Estimated by a model fitted to DFT

Si3N4, Pt interstitial carrying total charge +1, β-phase
functional: estimated r2SCAN
long-range migration barrier: 0.51 eV

SiC [P63mc], indium migration by the vacancy mechanism, 4H, on Si's site, paired with a vacancy of Si, charge -1
functional: estimated r2SCAN
hopping barrier for long-range diffusion: 4.43 eV

SnO2 [P42/mnm], Mn migration by the interstitial mechanism, rutile, charge +1
functional: ML-r2SCAN
rate-limiting migration barrier: 0.46 eV

GaP [F-43m], Ca migration by the interstitial mechanism, zinc-blende, charge +2
functional: ML-r2SCAN
diffusion barrier: 1.4 eV

GaSb [F-43m], Re_Ga-V_Ga pair with charge +2, zinc-blende
functional: ML-estimated r2SCAN
energy barrier for diffusion (excluding formation): 1.79 eV

zinc-blende GaAs, -1 state of the Ta_Ga–V_Ga complex
functional: ML-predicted r2SCAN
diffusion barrier: 2.01 eV

SrTiO3 [I4/mcm], migration of interstitial nickel, tetragonal, charge +3
functional: estimated r2SCAN
migration barrier: 1.95 eV